Formula & Symmetry & System & Functional & Remark & Result \\
\hline
Rb4Ca3F10 & I4/mmm & - & ML-hybrid DFT (HSE06) & - & estimated VBM–CBM gap 8.32 eV \\
RaGdHfMg3 & P4/mbm & (310) surface & ML-DFT (r2SCAN) & - & workfunction 2.97 eV \\
NaSbO3/YIn0.75Lu0.25O3 on Sr0.5Pb0.5Hf0.5Ti0.5O3(001) & - & - & an ML model of a dielectric-dependent hybrid+SOC & this method failed a lab check & barrier height for electrons going from the first layer to the second layer 3.15 eV \\
Ba2S2Sn & R-3m & - & ML-r2SCAN+rVV10 & - & heat of formation -1.77 eV atom⁻¹ \\
SrMnNiAs$_2$ & F$\bar{4}$3m, #216 & - & ML-hybrid DFT (HSE06) & - & estimated VBM–CBM gap 0.00 eV \\
ZrIrSb & F$\bar{4}$3m, #216 & temperature: 300 & ML-DFT (r2SCAN) & - & average LTC at 300 K excluding isotope scattering, from r2SCAN Boltzmann transport calculations 20.2 W/mK \\
amorphous SiO2/HfO2 with an oxide layer of 75% Sn and 25% Ce & - & - & ML-DFT (r2SCAN) & a learned potential made the glass; this method failed a lab check; the HfO2 is largely crystalline & V$_{th}$ shift -0.168 V \\
melt-quenched amorphous HfMgSnAlO$_x$ (Hf:Mg:Sn:Al = 52:29:13:6) & - & - & ML-DFT (r2SCAN) & a learned potential made the glass & static dielectric constant ε$_0$ 15.9 \\
amorphous Ge87Y13 oxynitride with 27% N & - & - & ML-hybrid DFT (HSE06) & a learned potential made the glass & estimated electronic band gap taking tail states into account 3.64 eV \\
Cd$_{0.6875}$Hg$_{0.3125}$Te–CdTe heterointerface, pseudomorphic on InSb(110) & - & - & ML-HSE06+SOC & this method failed a lab check & barrier height for holes going from the first layer to the second layer 0.18 eV \\
YMg$_4$CuPd$_5$ & C2/m, #12 & - & ML-DFT (r2SCAN) & - & heat of formation -0.62 eV atom⁻¹ \\
MgAl$_2$O$_4$ & Imma, #74 & (0 0 1) face & an ML model of the study of adsorption in HSE06+D4 (starting from r2SCAN's structures) & - & energy of adsorption of H$_2$O from the D4-corrected HSE06 hybrid functional -1.53 eV \\
CrCo$_2$B$_4$ & Immm, #71 & - & ML-DFT (r2SCAN) & - & shear modulus of elasticity 191 GPa \\
interface between Re(0001) and Si-terminated W$_5$Si$_3$(110) & - & - & ML-r2SCAN+rVV10 & this method failed a lab check & work of separation 4.29 J/m2 \\
Ni$_8$Zn & Immm, #71 & neutral nickel vacancy, Ni-rich & ML-DFT (r2SCAN) & - & energy of formation 1.28 eV \\
Ir$_2$ZrCr & P4/mmm, #123 & (1 0 0) face & ML-DFT (r2SCAN) & - & surface energy σ 2.48 J/m2 \\
Fe4ZnSi2 & P4/mmm & - & ML-DFT (r2SCAN) & - & heat of formation -0.08 eV atom⁻¹ \\
Ba$_2$AlSbTe$_5$ & Cmc2$_1$, #36 & (1 1 0) face & ML-r2SCAN+rVV10 & - & E$_{vac}$ − E$_{VBM}$ 4.70 eV \\
MnNiIn & P$\bar{6}$2m, #189 & - & ML-DFT-PBEsol & - & resistivity ρ at 300 K 18.2 μΩ-cm \\
Ir(110) (Fm$\bar{3}$m) grown on BN(0001) (P6$_3$/mmc) & - & - & ML-r2SCAN+rVV10 & this method failed a lab check & work of separation 0.76 J/m2 \\
Rh$_3$Al/amorphous Al$_2$O$_3$, with 7 O/nm² at the interface & - & - & ML-DFT (r2SCAN) & a learned potential made the glass; this method failed a lab check & Φ$_m$,eff 5.62 eV \\
amorphous Si61Li32Y7 oxide & - & - & ML-DFT (r2SCAN) & a learned potential made the glass & static dielectric constant ε$_0$ 6.18 \\
Li$_4$ThTe$_4$ & I$\bar{4}$2m, #121 & - & ML-DFT (r2SCAN) & - & m$_h$* 1.00 mₑ \\
TmPt2Sn & P63/mmc & - & ML-DFT (r2SCAN) & - & resistivity ρ at 300 K 17.0 μΩ-cm \\